# Properties predicted by machine learning for possibly hypothetical materials (not first-principles results)

ML-r²SCAN run on KLaF4 (space group #63) finished: CB1–CB2 separation = 0.04 eV
ML-r²SCAN+rVV10 run on Rb2Ba3In2GeAs6 (space group C2) finished: CB1–CB2 separation = 0.48 eV
ML-r²SCAN+rVV10 run on Cd3Te2Se (space group #156) finished: CB1–CB2 separation = 1.45 eV
ML-r²SCAN+rVV10 run on N16H11ClOS (space group #2) finished: CB1–CB2 separation = 0.05 eV
ML-r²SCAN+rVV10 run on RbGeI2F (space group #115) finished: CB1–CB2 separation = 0.73 eV
ML-r²SCAN+rVV10 run on SrYCl5 (space group #15) finished: CB1–CB2 separation = 0.11 eV
ML-r²SCAN run on PrBe2Zn4In3O12 (space group #99) finished: CB1–CB2 separation = 1.57 eV
ML-r²SCAN run on GeSi35C36 (space group P3m1) finished: CB1–CB2 separation = 0.26 eV
ML-r²SCAN run on In4SiS4 (space group Pa-3) finished: CB1–CB2 separation = 0.59 eV
ML-r²SCAN run on TlMnAs3S6 (space group #43) finished: CB1–CB2 separation = 0.00 eV
ML-r²SCAN+rVV10 run on CsScGeS4 (space group #11) finished: CB1–CB2 separation = 0.25 eV
ML-r²SCAN+rVV10 run on SrIn4O7 (space group #59) finished: CB1–CB2 separation = 1.37 eV